Surrogate-model predictions for known or invented materials (not simulated directly)

crystal, space group, system, functional, remark, result
IrSn/amorphous HfO2 stack, -, -, ML-DFT-r2SCAN, a learned potential made the glass, work of adhesion W_ad for rigid separation 0.56 J/m^2
a-La0.56Hf0.44OxNy (N/(N+O) = 0.12), -, -, ML-r²SCAN+rVV10, a learned potential made the glass, tensile modulus 99 GPa
V8CrIn7Se22 (01-12) surface, P-3m1, -, ML-r²SCAN+rVV10, -, surface energy σ 0.64 J/m^2
a-Nb0.38Ta0.27Te0.21Ti0.14O2.325, -, -, ML-DFT-r2SCAN, a learned potential made the glass, static relative permittivity ε_r 23.0
CdCuAgGeSe4, #82, "substitutional Tm on the Cu site, at the chemical potential limit most favorable to the defect", ML-r²SCAN+rVV10 with HSE06 band edges, further charges may be stable, formation energy for E_F in the middle of the band gap 1.98 eV
NbGa3 on c-BN(110), -, -, ML-DFT-r2SCAN, -, interfacial energy γ 3.74 J/m^2
NbI4 (niobium tetraiodide), C2/m, -, ML-r²SCAN+rVV10, -, "Tr(κ_L)/3 of the isotopically pure material at 300 K (BTE, r2SCAN functional) 1.36 W/(m K)"
Ru2MnGa, Amm2, -, ML-DFT-r2SCAN, -, modulus of rigidity 99 GPa
2L-OAs2, -, -, ML-r²SCAN+rVV10, this method failed a lab check, work of adhesion 0.303 J/m^2
LaSiAs2F, Pca21, -, ML-DFT-HSE06, -, estimated energy band gap 0.85 eV
a-La0.66Y0.27Sc0.07O1.5, -, -, ML-r²SCAN+rVV10, a learned potential made the glass, formation energy per atom (E_form) -3.71 eV per atom
amorphous Si56Sr26Mg18 oxynitride with 10% N, -, -, an ML model of a learned potential, -, mass density ρ_m 3.15 g/cc
Hg0.25Mg0.75S0.375Se0.3125Te0.3125/In0.875Ga0.125As heterojunction on a (001) Zn0.875Cd0.125Se substrate, -, -, ML-HSE06 + spin-orbit coupling, this method failed a lab check, CBO (In0.875Ga0.125As relative to Hg0.25Mg0.75S0.375Se0.3125Te0.3125) -0.55 eV
Mg6Ti3PbO14, Pmm2, -, ML-r²SCAN+U, -, modulus of rigidity 78 GPa
CdMnSe2, R3m, temp. 300 K, ML-r²SCAN+rVV10, -, isotopically pure lattice thermal conductivity 5.2 W/(m K)
Zr2ScN3 (10-12) surface, P-3m1, -, ML-RPBE, -, adsorption energy of atomic hydrogen at the GGA-RPBE level -0.08 eV
Al0.1875Ga0.8125Sb/In0.625Al0.375As0.875Sb0.125 heterojunction on a (001) InP substrate, -, -, ML-HSE06 + spin-orbit coupling, this method failed a lab check, CBO (In0.625Al0.375As0.875Sb0.125 relative to Al0.1875Ga0.8125Sb) -0.60 eV
bilayer TiTeSe, -, -, ML-r²SCAN+rVV10, this method failed a lab check, work of adhesion 0.331 J/m^2
ZrNb2Al4, I4/mmm, -, "ML-r²SCAN, from the Fermi surface", -, mean free-carrier plasma frequency ω_pl 2.37 eV
a-Ca0.56Ti0.26Si0.18O1.44, -, -, ML-DFT-r2SCAN, a learned potential made the glass, static relative permittivity ε_r 13.5
1L-WSe2/Sb(01-12) interface, -, -, ML-r²SCAN+rVV10, -, work of adhesion W_adh for rigid separation 0.35 J/m^2
hexagonal C(0001) on an α-GaGeTe(0001) substrate, -, -, ML-r²SCAN+rVV10 with HSE06 band edges, this method failed a lab check, Schottky barrier to the conduction band 0.54 eV
Al3Fe3SnPo6Au2, P4/mmm, -, ML-r²SCAN+rVV10, -, modulus of rigidity 18.4 GPa
Y3TiO6, P-1, -, ML-r²SCAN+U, -, m_e* 4.3 m_e